{"compound": "MgCo8Ru3", "space_group": "#115", "method": "ML-DFT (r2SCAN)", "E_f [eV atom⁻¹]": 0.1}